All values below are estimates from a machine-learned model of what the named method would give, not calculations or measurements. Some random noise has been added.

If you need the best-site segregation energy (interface minus semiconductor interior) for the Fe interstitial at the interface between Nb3Pt and silicon (100) (remark: an idealized interface), estimated r²SCAN gives about -2.5 eV.
The estimated r²SCAN result for the segregation energy per atom (most stable interface position minus a position inside the semiconductor) of the Zn interstitial at an interface site in the Pt2Ge/germanium (100) stack (remark: an idealized interface) is -2.8 eV.
The segregation energy (best interface site versus semiconductor bulk, negative values favour pile-up) for the Hf2Cu/silicon (100) interface with interstitial S (remark: an idealized interface), according to estimated r²SCAN, is about -1.8 eV.
The short answer is that the estimated r²SCAN interface segregation energy (lowest-energy interface site minus semiconductor bulk site) for the amorphous tin dioxide/silicon (100) heterointerface hosting N on the Si sublattice (remark: an idealized interface; a learned potential made the glass) is about -2.2 eV.
What does estimated r²SCAN give for the segregation energy (energy change on moving the dopant from inside the semiconductor to its most stable interface site) of one O atom in an interstitial position at the interface of SiGe (100) with an overlayer of rhenium (hcp) (remark: an idealized interface)? -0.64 eV.
In the estimated r²SCAN description of interstitial H sitting between the Sc3Si5 film and the silicon (100) surface (remark: an idealized interface), the interfacial dopant segregation energy is about -1.7 eV.
Q: What is the estimated r²SCAN segregation energy for the Hf interstitial at the interface between aluminum and germanium (100) (remark: an idealized interface)? A: -3.3 eV.
When the W_i defect at the silicon (100) face beneath a layer of chromium (remark: an idealized interface) is treated with estimated r²SCAN, the segregation energy (dopant energy at the best interface site minus that inside the semiconductor) is -2.5 eV.
Using estimated r²SCAN, we find that the segregation energy (energy change on moving the dopant from inside the semiconductor to its most stable interface site) for the Ru_i defect placed at the ScPd3-on-silicon (100) interface (remark: an idealized interface) is -2.2 eV.
As for the B-on-Si substitution located at the silicon (100)/strontium boundary (remark: an idealized interface), the segregation energy (dopant energy at the best interface site minus that inside the semiconductor) with estimated r²SCAN comes out at 0.1 eV.
Question: For the Zn_Si substitutional defect in the interfacial region of TiPt3 (relaxed from COD 1539263)/silicon (100) (remark: an idealized interface), what is the best-site segregation energy in estimated r²SCAN? Answer: -1.3 eV.
Estimated r²SCAN best-site segregation energy for the Mg_Si substitutional defect placed at the divanadium carbide-on-silicon (100) interface (remark: an idealized interface): about -3.63 eV.
The estimated r²SCAN functional places the minimum segregation energy (interface minus semiconductor interior, at the most favourable site) for O at an interstitial site located at the silicon (100)/Zr3In boundary (remark: an idealized interface) at -0.9 eV.
In the case of the Ca5Si3/germanium (111) heterointerface hosting a substitutional Sb atom (remark: an idealized interface), the segregation energy (energy change on moving the dopant from inside the semiconductor to its most stable interface site) from estimated r²SCAN is -1.0 eV.
Within estimated r²SCAN, the segregation energy per dopant atom for a single Cr interstitial at the interface of silicon (100) with an overlayer of Ni2In3 (remark: an idealized interface) comes to -2.02 eV.
For one Sc atom in an interstitial position at the interface that germanium (111) forms with aluminum (remark: an idealized interface), the interface segregation energy (referenced to the dopant inside the semiconductor, negative if the best interface site attracts it) expected from estimated r²SCAN is -1.4 eV.
